# Values estimated by a neural network

1. WB2 on an AlGaAs2 (001) substrate: ML-r2SCAN interface energy 1.85 J/m2
2. TiRe on a Ge (111) substrate: ML-r2SCAN interface energy 0.45 J/m2
3. V3B2 on an InAlP2 (110) substrate: ML-r2SCAN interface energy 1.28 J/m2
4. Pt3Pb on Si(001): ML-r2SCAN interface energy -2.21 J/m2
5. Er5Si3 on an AlAs (001) substrate: ML-r2SCAN interface energy -0.35 J/m2
6. Ir2P on a ZnTe (001) substrate: ML-r2SCAN interface energy 1.04 J/m2
7. RuSb on a CdS (000-1) substrate: ML-r2SCAN interface energy 0.68 J/m2
8. IrGe on a c-BN (110) substrate: ML-r2SCAN interface energy 3.85 J/m2
9. Ir2Si on an InAs (100) substrate: ML-r2SCAN interface energy 1.08 J/m2
10. YCu5 on an O-terminated diamond (100) substrate: ML-r2SCAN interface energy -4.24 J/m2
11. CoSi on an AlGaN2 (0001) substrate: ML-r2SCAN interface energy 2.00 J/m2
12. V2AlC on a Si (100) substrate, with interfacial Ti: ML-r2SCAN interface energy 0.52 J/m2
13. Hf3Si2 on a CdSe (10-10) substrate: ML-r2SCAN interface energy 0.17 J/m2
14. PtIn2 on 3C-SiC(001): ML-r2SCAN interface energy 1.52 J/m2
15. YCu5 on AlSb(001): ML-r2SCAN interface energy 0.32 J/m2
16. LuSi on an AlSb (110) substrate: ML-r2SCAN interface energy 0.57 J/m2
17. Ni3Sb on an AlN (000-1) substrate: ML-r2SCAN interface energy 1.99 J/m2
18. IrGa on a GaSb (100) substrate: ML-r2SCAN interface energy 0.57 J/m2
19. FeB4 on a 4H-SiC (000-1) substrate: ML-r2SCAN interface energy 1.89 J/m2
20. YZn on a Si (110) substrate, with interfacial Hf: ML-r2SCAN interface energy -0.35 J/m2
21. NbSn2 on an AlGaN2 (000-1) substrate: ML-r2SCAN interface energy 1.64 J/m2
22. TiB on an AlN (0001) substrate: ML-r2SCAN interface energy 2.18 J/m2
23. MgEr on an AlGaAs2 (001) substrate: ML-r2SCAN interface energy -1.55 J/m2
24. Ca5Ag3 on a Si (110) substrate: ML-r2SCAN interface energy 0.11 J/m2
25. K on a F-terminated diamond (110) substrate: ML-r2SCAN interface energy -4.87 J/m2
26. PdSi on a CdSe (000-1) substrate: ML-r2SCAN interface energy 0.74 J/m2
27. Hf3Si2 on an AlGaAs2 (001) substrate: ML-r2SCAN interface energy 0.59 J/m2
28. CaMg2 on GaAs(110): ML-r2SCAN interface energy -1.09 J/m2
29. VN on an InP (110) substrate: ML-r2SCAN interface energy 0.99 J/m2
30. Pt2Sn3 on an AlGaAs2 (001) substrate: ML-r2SCAN interface energy 0.81 J/m2
31. RhGa on ZnTe(001): ML-r2SCAN interface energy 1.05 J/m2
32. Ni3Sn4 on an AlN (000-1) substrate: ML-r2SCAN interface energy 2.07 J/m2